Estimates, from a fitted model

For each compound: ML-estimated stiffness coefficient C44 [GPa]; ML-estimated compression modulus [gigapascals]; ML-estimated hardness [GPa]
Be2SnSe4 | 36.6, 46, 3.16
NiC | 106, 220, 9.3
NBr | 3.60, 7.5, 0.54
Fe0.8Co0.2 | 118, 160, 2.69
Zn3Si3Al2O12 (Ia-3d, no. 230) | 93, 180, 14.6
ZrC0.188Sn0.752 | 67, 120, 3.36
SrAs2 | 27.2, 42, 2.99
Mo3Sb6.6Te0.4 | 67, 110, 4.50
Zr0.02Ti0.98N0.96 | 177, 300, 20.6
Ni2.28Pd0.76Al0.88Ta0.08 | 111, 180, 4.00
Rb2Ru3 | 5.6, 29, 1.82
Fe0.22Ni0.78 | 127, 180, 1.43
VAlCu2 | 111, 140, 3.87
Cs0.92K0.08Br | 7.6, 16, 0.177
K0.066Li0.044H0.15MnO2.05 | 42.6, 100, 9.3
PbMg0.71Nb0.29S3 | 23.4, 45, 1.52
V0.9Cr0.1 | 34.9, 170, 3.54
F2 | 1.66, 4.0, 0.52
MgCu | 51, 69, 1.36
Nb0.6Mn2.4 | 95, 150, 7.8
MnCoPd | 95, 140, 3.09
Bi3GaSi2 | 23.4, 47, 2.08
Al0.73Sc0.27N (P63mc, no. 186) | 105, 170, 15.1
KCsCl2 | 5.3, 17, 0.148
Ba3B1.8Al0.2O6 | 15.6, 69, 4.36
Cs3FeBr5 | 5.1, 13, 0.63
In2MoRh2Se6S3 | 20.3, 41, 2.41
Nb0.4Mo0.6 | 71, 230, 4.09
Dy2Ti2S7 | 42.1, 90, 3.41
Nb0.9Ti0.1Si2 | 149, 190, 13.1
CaO2 (I4/mmm) | 46.3, 100, 4.24
Ti0.52Al1.48 | 95, 100, 3.90